Task: estimate the ML-r2SCAN result for LaScTa2V2Ge4 (space group P2_1/m).
Answer: predicted band gap 0.00 eV

Task: estimate the ML-HSE06 result for Ge0.12Si0.15Se0.73 glass (remark: a learned potential made the glass).
Answer: predicted electronic gap not counting tail states 2.54 eV

Q: What does ML-RPBE give for the (001) surface of Sr3Rh4Si4 (space group Immm)?
A: The adsorption energy of CO calculated with the RPBE functional is -1.48 eV.

Q: What does ML-r2SCAN give for Ca6InGa2Ni9Au3 (space group P-6m2)?
A: The modulus of rigidity (G) is 35.0 GPa.

Task: estimate the ML-r2SCAN result for the (10-12) face of Mo2SiC (space group P6_3/mmc).
Answer: surface energy per unit area 1.84 J/m^2

Task: estimate the ML-r2SCAN+rVV10 result for R-3m KErTe2(10-14) on Pm-3m BaZrO3(110) (remark: this method failed a lab check).
Answer: interface separation energy 0.91 J/m^2

Q: What does ML-r2SCAN+rVV10 give for the monolayer SnO/TaN(100) interface?
A: The unrelaxed W_sep is 1.64 J/m^2.

Q: What does ML-r2SCAN+rVV10 give for bilayer CaMgP2Se6 (remark: this method failed a lab check)?
A: The separation work is 0.222 J/m^2.